Predictions of a model fitted to DFT for real and hypothetical materials (not calculations)

crystal	space group	method	conduction-band effective mass [m_e]
potassium tetrafluoroaurate(III) (KAuF4)	Immm, #71	ML-r2SCAN meta-GGA	3.5
Ca6AsN2Br3	C2/m, #12	ML-r2SCAN meta-GGA	0.62
TbKS2	I41md	ML-r2SCAN meta-GGA	0.52
K2AgInF6	Fm-3m	ML-r2SCAN meta-GGA	0.49
BaGaSnH (barium gallium tin hydride)	R3m, #160	ML-r2SCAN meta-GGA	0.153
C4H4CoTi2O10V4	P2_1/m, #11	ML-r²SCAN+rVV10	6.0
BaCa8As6	R-3	ML-r²SCAN+rVV10	1.02
W2Mn2YCa3O12	P2_1, #4	ML-r²SCAN+U	4.2
TaMnO3F	P-1, #2	ML-r²SCAN+U	3.0
Cu2Th2BaK2Se9	P-1, #2	ML-r²SCAN+rVV10	0.90
Hf2TiWN6	P43	ML-r²SCAN, over all directions	0.72
CaLa2HfO6	R3	ML-r2SCAN meta-GGA	2.43